crystal  symmetry  system  method  remark  (0/+1) donor level above the valence band [eV]
Y3Au3Hf4 intermetallic  I-43d  Mn dopant on an Y site  ML-HSE  further charges may be stable  0.10